Estimates, from a fitted model

# ML-estimated Debye temperature [K]; ML-estimated room-temperature thermal conductivity [W/mK]; ML-estimated melting point [K]; ML-estimated formation enthalpy [eV/atom]; ML-estimated bulk modulus [GPa]
Nb5Mn2PrGe5: 400 5.1 1920 -0.53 148
Ni2ZrGe: 340 8 1706 -0.70 157
OsGa3Y: 310 12 1596 -0.53 122
TiSi2Ir2: 330 11 2005 -0.8 218
Pd4TlYb: 210 20 1466 -0.59 133
Te2.47S10.53Eu: 190 1.0 673 -0.36 18.5
Ba3B2Pt3: 190 2.8 1508 -0.64 67
Co2TmGe10: 350 11 992 -0.24 105
Sc2.15Ir5Si1.96Al0.04: 340 8 2211 -1.0 234
Co3F7: 420 4.7 1314 -2.3 93
Al6Ba2Li5: 360 9 1008 -0.24 37.6
Nb0.83Fe0.17: 330 25 1908 -0.03 190
Ne0.95Al0.05: 120 4.0 39.4 -1.6 2.31
Fe6Si8O25: 550 5.7 1405 -2.5 86
MgO3Zr: 620 7.3 2349 -3.5 161
V6Ta5DySi9: 500 8 2188 -0.59 188
HfCaSb: 240 10 2047 -0.8 64
Fe1.04Te0.9S0.1: 200 2.2 1183 -0.18 36.8
LaSi1.98C0.02Fe2: 420 10 1731 -0.55 113
Au6Ge3Pt5: 180 16 1075 -0.17 172
Cu3Si4Tb3 (I-43d): 390 17 1670 -0.70 103
KNi3Cd: 260 18 1112 0.01 73
Si0.95S0.05O2: 580 5.1 1432 -3.1 46.0
Te2Nb2Sb: 210 5.1 1619 -0.50 56